1. RaIn2Se4 (No. 97): ML-r2SCAN+rVV10 me* (DOS) 0.27 m₀